Properties predicted by machine learning for known or invented materials (not calculations)

Task: estimate the ML-r2SCAN meta-GGA result for rhombohedral SrZr3As3 (R-3c, rhombohedral).
Answer: formation energy per atom -1.15 eV per atom

Task: estimate the ML-r²SCAN with HSE06's shift result for amorphous Ti21.2Zr7.5La5.5O65.8 (remark: a learned potential made the glass; this method failed a lab check).
Answer: estimated Tauc gap energy E_T 4.24 eV

Q: What does ML-r²SCAN with HSE06's shift give for amorphous Si22.1Al8.5B5O64.4 (remark: a learned potential made the glass; this method failed a lab check)?
A: The estimated Tauc gap energy E_T is 7.01 eV.

Task: estimate the ML-r2SCAN meta-GGA result for a dilute O impurity in body-centered tetragonal indium metal.
Answer: heat of solution with respect to the pure elemental solute -1.09 eV

Task: estimate the ML-r²SCAN+rVV10 result for a film of cubic C(100) on half-Heusler YPtSb(110), coincidence cell 3 (remark: this method failed a lab check).
Answer: work of separation 2.71 J/m²

Task: estimate the ML-r²SCAN with HSE06 band edges result for interstitial Se in Rb18Ba4Ti4Se2O27 (P63) (in the growth that favours it most) (remark: further charges may be stable).
Answer: defect formation energy at mid-gap 2.23 eV

Task: estimate the ML-r2SCAN meta-GGA result for amorphous Si15.3Ti11.2Hf4.1La3.4O66.1 (remark: a learned potential made the glass).
Answer: total dielectric constant (electronic + ionic) 11.8

Task: estimate the ML-r²SCAN on a learned potential's paths result for interstitial cadmium diffusion in tetragonal Cd2OS (I-42d, tetragonal) (ion charge: 2, path: the easiest).
Answer: activation energy for migration 0.31 eV

Q: What does ML-r2SCAN meta-GGA give for a dilute Ti impurity in Pt (platinum)?
A: The heat of solution with respect to the pure elemental solute is -4.15 eV.

Q: What does ML-r2SCAN meta-GGA give for hexagonal Y3Sn2Pt3Pb (P-62m, hexagonal)?
A: The unscreened plasma frequency is 3.39 eV.

Q: What does ML-r²SCAN with HSE06's shift give for amorphous Hf18.5La13.9Si3.2O64.3 (remark: a learned potential made the glass; this method failed a lab check)?
A: The estimated Tauc gap energy E_T is 5.57 eV.

Q: What does ML-r²SCAN+rVV10 with HSE06 band edges give for a B27-TiB(101) contact to rock-salt MgO(100), coincidence cell 2 (remark: this method failed a lab check)?
A: The Φ_Bn is 2.30 eV.

Task: estimate the ML-HSE06 hybrid DFT result for the (11-20) surface of BaMnF6 (R-3m) (from the bulk band edges).
Answer: IP 10.54 eV

Task: estimate the ML-r²SCAN+rVV10 result for orthorhombic ZnAuSeI(101) surface (Pmma, orthorhombic).
Answer: surface energy per unit area 0.30 J/m²

Q: What does ML-r²SCAN+rVV10 give for orthorhombic RbCeCdTe3 (Cmcm, orthorhombic)?
A: The compression modulus is 20.7 GPa.

Q: What does ML-r2SCAN meta-GGA give for monoclinic PbRhTe(11-1) surface (P21/c, monoclinic)?
A: The surface energy per unit area is 0.72 J/m².

Task: estimate the ML-r2SCAN meta-GGA result for orthorhombic HoCuS2(100) surface (Pnma, orthorhombic) (from the bulk band edges) (remark: 4f levels left out).
Answer: IP 5.79 eV

Task: estimate the ML-r²SCAN+rVV10 result for the (0001) surface of GeSiBr (P-3m1).
Answer: IP 5.32 eV

Q: What does ML-r2SCAN meta-GGA give for the VPt2/ZnO(000-1) contact?
A: The interface energy is 0.83 J/m².

Task: estimate the ML model of a dielectric-dependent hybrid + SOC result for β-AlGaO3/β-Al0.75Ga1.25O3 on β-Al0.25In0.25Ga1.5O3(010) (remark: this method failed a lab check).
Answer: valence band offset E_v(first layer) − E_v(second layer) -0.03 eV

Task: estimate the ML-r2SCAN meta-GGA result for a CdLu gate electrode on a-ZrO2 (remark: a learned potential made the glass).
Answer: rigid work of separation 3.60 J/m²

Q: What does ML-r²SCAN, quasi-harmonic to first order give for NbCo4Ir (P4/mmm)?
A: The mean linear thermal expansion coefficient at 300 K from r2SCAN is 8.2 10⁻⁶/K.

Task: estimate the ML-r2SCAN meta-GGA result for a dilute Sn impurity in fcc zinc metal.
Answer: heat of solution with respect to the pure elemental solute 0.84 eV

Q: What does ML-r²SCAN+rVV10 with HSE06 band edges give for an A15 Nb3Te(110) contact to tetragonal AgInSe2(110) (remark: this method failed a lab check)?
A: The Φ_Bn is -0.17 eV.